As a reference point, Pb3AsS4Cl (P63mc) has an ML-estimated refraction index of 3.00.
As a reference point, Cu$_{2}$SiS$_{4}$ has an ML-estimated linear thermal expansion coefficient of 14 10⁻⁶/K.